These calculated values have been blurred a little, so none is exact

Formula  System  Theory  Remark  Binding energy (positive if they attract) (N_O(+1) + N_O(+3) → N_O–N_O(+4)) [eV]
B1 MgO  complex of a substitutional N impurity at the O site and a substitutional N impurity at the O site  approximate HSE06  N_O–N_O(+4) may not be converged  3.99